A fitted model's guesses for possibly hypothetical materials (not simulated directly).

Crystal & Method & Remark & ΔE_c (second layer relative to the first layer) [eV] \\
\hline
junction between Ge0.84375Si0.15625 and Ge (substrate: Si0.0625Ge0.9375(001)) & ML-HSE06 + spin-orbit coupling & this method failed a lab check & -0.02 \\